Surrogate-model predictions for materials that may not exist (not simulated directly).

Bi5NiPt10Te7(0001) (space group P3m1) by ML-RPBE => adsorption energy of OOH calculated with the RPBE functional 4.2 eV
KBiMn2O6 (space group P-1) by ML-r2SCAN+U => predicted band gap 1.8 eV
NbAu2Ga(201) (space group P4/mmm) by ML-DFT (r2SCAN) => energy of oxygen adsorption with the regularized-restored SCAN (r²SCAN) functional -1.4 eV
SrAl4NiO4F11 (space group P21) by ML-r2SCAN+U => hole effective mass mh* 9 mₑ
GeSi7C8(010) (space group Pmm2), from the bulk band edges by ML-hybrid DFT (HSE06) => ionization energy 6.1 eV
WMoSi4 (space group P4/mmm), (100) surface by ML-DFT (r2SCAN) => surface formation energy 2.6 J m⁻²
PtSi (space group Pnma), pair of Pt_Si and Si_Pt antisite defects, charge: 0 by ML-DFT (r2SCAN) => ΔE for site exchange of a nearby atom pair 2.4 eV
Li7W5O16 (space group P1) by ML-hybrid DFT (HSE06) => predicted band gap 1.5 eV
Cs2U2O7 (space group P21/c), (100) surface, from the bulk band edges by ML-DFT (r2SCAN) => ionization energy 3.4 eV
Rh(111) on top of Mo2C(111) (ζ-Fe2N type) by ML-r2SCAN+rVV10 (remark: this method failed a lab check) => work of separation W_sep 4.3 J m⁻²
Rh2Ge3Se3 (space group R-3), F dopant on a Se site, growth conditions most conducive to defect formation by ML-r2SCAN with HSE06 band edges (remark: further charges may be stable) => formation energy for EF in the middle of the band gap 1.8 eV
a-Si–As–Sb–Se (15 at.% Si, 31 at.% As, 10 at.% Sb and 44 at.% Se) by ML-r2SCAN+D3 (remark: a learned potential made the glass) => per-atom formation energy -0.1 eV atom⁻¹
B (space group P6_3/mmc) by ML-r2SCAN, quasi-harmonic to first order => direction-averaged linear expansion coefficient αL(300 K) computed with the r2SCAN functional 4 ppm/°C
PaRuSiP7 (space group P-3), interstitial Ru by ML-r2SCAN with HSE06 band edges (remark: further charges may be stable) => acceptor ionization energy (0/-1) 0.8 eV
junction between In0.5625Al0.4375As0.9375P0.0625 and Al0.4375In0.5625As grown on GaP0.3125Sb0.6875(001) by ML-HSE06 + SOC (remark: this method failed a lab check) => valence band step from In0.5625Al0.4375As to In0.5625Al0.4375As0.9375P0.0625 0.0 eV
NiPt3P8(10-11) (space group R-3) by ML-DFT (r2SCAN) => ionization energy 5.2 eV